Estimated by a model fitted to DFT

4H-SiC (space group P63mc), 1NN complex of substitutional Zr on the Si site with a single Sc atom replacing Si by ML-estimated HSE06 => binding energy for Sc_Si(0) + Zr_Si(0) → Sc_Si–Zr_Si(0) 0.01 eV
HfZrO4 (space group Pc), substitutional F on the O site with I on the O sublattice as its nearest neighbour, an ordered alloy by ML-predicted HSE06 => binding energy (positive if they attract) (between neutral defects) 1.1 eV
C (space group Fd-3m), one P atom in place of a host C atom in the first coordination shell of H at an interstitial site by estimated HSE06 => fixed-charge binding energy (q = +1) -0.22 eV
wurtzite GaN, one As atom in place of a host N atom and the Hf_Ga substitutional defect on neighbouring sites by ML-predicted HSE06 => fixed-charge binding energy (q = +2) -0.53 eV
alpha-Al2O3 (space group R-3c), Zn on Al's site next to interstitial Cl by ML-HSE06 => binding energy at E_F = the conduction band's bottom 0.09 eV
wurtzite AlN, complex of Cr at an interstitial site and Mn at a site normally held by Al at nearest-neighbour separation by ML-HSE06 => Fermi-level-dependent binding energy at mid-gap 1.48 eV
zinc-blende GaAs, 1NN complex of N substituting for As with an interstitial Fe atom by estimated HSE06 => binding energy (positive if they attract) (N_As(0) + Fe_i(0) → N_As–Fe_i(0)) 0.16 eV
zircon, ZrSiO4, carbon substituting for silicon paired with potassium substituting for silicon by ML-predicted HSE06 => binding energy at E_F = the valence band's top 0.83 eV
crystalline InGaZnO4, with Ga and Zn ordered in rows, complex of a single Be atom replacing In and a single F atom replacing O at nearest-neighbour separation by ML-estimated HSE06 => binding energy (positive if they attract) (Be_In(0) + F_O(+1) → Be_In–F_O(+1)) 0.42 eV
α-quartz SiO2, Sb_Si-O_i complex by surrogate HSE06 => binding energy (positive if they attract) (Fermi level at mid-gap) 3.01 eV
β-Ga2O3, nearest-neighbour configuration of In occupying one Ga site and Zn on the Ga sublattice by ML-predicted HSE06 => binding energy for all-neutral constituents 0.03 eV
m-HfO2, Ba on Hf's site next to Fe on Hf's site by estimated HSE06 => E_B (neutral) 1.2 eV
bulk hexagonal BN, complex of Al replacing a B atom and an O atom occupying a N site by ML-estimated HSE06 => binding energy evaluated at the valence band's top 1.15 eV
zinc-blende ZnSe, W_Zn substitution next to an extra, interstitial Li atom by surrogate HSE06 => binding energy, neutral complex from neutral partners 0.77 eV
bixbyite In2O3, Ag on In's site next to a vacancy of In by ML-HSE06 => binding energy (positive if they attract) (between neutral defects) 1.52 eV
baddeleyite (ZrO2), nearest-neighbour configuration of the Ga_O substitutional defect and a single Sc atom replacing Zr by ML-HSE06 => binding energy (positive if they attract) (Ga_O(-1) + Sc_Zr(-1) → Ga_O–Sc_Zr(-2)) 0.05 eV
fluorite CeO2, La on the Ce site beside Ge substituting for Ce by ML-estimated HSE06 => pair binding energy for a Fermi level at mid-gap 0.34 eV
zinc-blende InP (space group F-43m), complex of F at an interstitial site and B occupying one In site at nearest-neighbour separation by ML-predicted HSE06 => binding energy in the neutral charge state 0.41 eV
germanium, 1NN complex of the F_i defect with the Li_i defect by estimated HSE06 => E_B (neutral) 1.3 eV
hexagonal La2O3, one Ge atom in place of a host La atom adjacent to the Li interstitial by estimated HSE06 => binding energy (positive if they attract) (Fermi level at the conduction band's bottom) 0.58 eV
CuAu-I ordered InGaAs2 (space group P-4m2), Si on the Ga sublattice in the first coordination shell of C occupying one In site, an ordered alloy by estimated HSE06 => reaction energy gain for C_In(+1) + Si_Ga(+1) + 2 e⁻ → C_In–Si_Ga(0) -0.14 eV
alpha-quartz GeO2, Li at a Ge site paired with a Be atom at an interstitial site by surrogate HSE06 => stabilization energy of the pair in Li_Ge(-3) + Be_i(+2) → Li_Ge–Be_i(-1) 4.55 eV
cassiterite (SnO2), Cu occupying one Sn site and the B-on-Sn substitution on neighbouring sites by ML-estimated HSE06 => energy released by the reaction B_Sn(-1) + Cu_Sn(-1) → B_Sn–Cu_Sn(-2) 0.45 eV
diamond cubic Si (space group Fd-3m), N on Si's site next to interstitial Na by ML-HSE06 => complex binding energy, N_Si(-1) + Na_i(+1) → N_Si–Na_i(0) 1.16 eV